Machine-learning estimates for possibly hypothetical materials (not calculations):

film of ZnV2O6(001) (C2/m) on ScAlN2(110) (Pmc2_1) [wurtzite (10-10)]
functional: ML-r2SCAN+rVV10 with HSE06 band edges
valence band offset of ZnV2O6 with respect to ScAlN2: -1.60 eV